{"formula": "La3Co8Sn", "sg": "P3m1", "xc": "ML-DFT (r2SCAN)", "ferromagnetic stabilization energy relative to the lowest competing magnetic order [meV per magnetic atom]": 5}
{"formula": "Sr3Y4O9", "sg": "R32", "xc": "ML-DFT (r2SCAN)", "Poisson's ratio ν": 0.303}